Learned estimates of DFT results.

crystal	space group	theory	hole polaron mass [m_e]
ordered In0.75Ga0.25P	#215	ML-r2SCAN meta-GGA	0.6
AgGaSiTe4	#82	ML-r2SCAN+rVV10 and r2SCAN	0.4
LaCrSeBr	#36	ML-r2SCAN meta-GGA	3.0
GaBr3	#12	ML-r2SCAN+rVV10 and r2SCAN	5
SrTi5O11	#14	ML-r2SCAN meta-GGA	10
CuCaAlS3	#8	ML-r2SCAN meta-GGA	2.2
BiSnAlS4	#4	ML-r2SCAN+rVV10 and r2SCAN	1.7
YVO4	#88	ML-r2SCAN meta-GGA	9
Tc3SrI7	#156	ML-r2SCAN+rVV10 and r2SCAN	4
Ba6Li9La7Sb14	#164	ML-r2SCAN meta-GGA	0.5
Sb3AsS3	#58	ML-r2SCAN+rVV10 and r2SCAN	0.6
Sc2Al2Te3Se2	#8	ML-r2SCAN+rVV10 and r2SCAN	0.8
CaSiP2	#122	ML-r2SCAN meta-GGA	0.4
RbCuAu2S2	#12	ML-r2SCAN+rVV10 and r2SCAN	0.8
MgGa2S4	#15	ML-r2SCAN meta-GGA	2.7
Cu2GaAlSe2O2	#5	ML-r2SCAN meta-GGA	1.5
GeMoSeO3	#187	ML-r2SCAN+rVV10 and r2SCAN	1.3
Ca3ThZr2N6	#12	ML-r2SCAN meta-GGA	1.0
Ta2O5	#15	ML-r2SCAN meta-GGA	9
Ra6TeSe5	#12	ML-r2SCAN+rVV10 and r2SCAN	1.6
W3MoSe2S6	#82	ML-r2SCAN+rVV10 and r2SCAN	0.7
NiGeS3	#12	ML-r2SCAN+rVV10 and r2SCAN	1.7
Cu2ScInO4	#164	ML-r2SCAN meta-GGA	6
AlS	#160	ML-r2SCAN+rVV10 and r2SCAN	1.0
Ag2Cu2TiS4	#121	ML-r2SCAN+rVV10 and r2SCAN	1.3
Ag3Bi2H3O6	P1	ML-r2SCAN meta-GGA	6
LiV4Ag3Pb4O16	#63	ML-r2SCAN meta-GGA	6
NiGeO3	I-43m	ML-r2SCAN meta-GGA	15
ordered Mg0.5Zn0.5S	#8	ML-r2SCAN meta-GGA	1.5
SrYAgSe2S	#63	ML-r2SCAN meta-GGA	0.9
Ca3HfZr2N6	#12	ML-r2SCAN meta-GGA	0.6
NaSbS2	#166	ML-r2SCAN meta-GGA	2.0